ordered Cs₁.₅Rb₀.₅GeSb₀.₅As₁.₅ [No. 72] | ML-r2SCAN meta-GGA | mean lattice thermal conductivity with one isotope of each element at 300 K by the Boltzmann equation in r2SCAN 0.36 W/(m K)
TaNaRb₂Se₄ [No. 70], at T = 300 K | ML-r²SCAN+rVV10 | isotopically pure lattice thermal conductivity 0.37 W/(m K)